A fitted model's guesses for materials that may not exist (not simulated directly):

| Compound | Theory | Remark | Predicted Eg (with band tails) [eV] |
|---|---|---|---|
| amorphous Si20.1Sc20.1O38.2N21.5 | ML-HSE06 hybrid DFT | a learned potential made the glass | 4.1 |
| amorphous Si64Ti24Nb12 oxynitride with 38% N | ML-r2SCAN meta-GGA | a learned potential made the glass | 1.9 |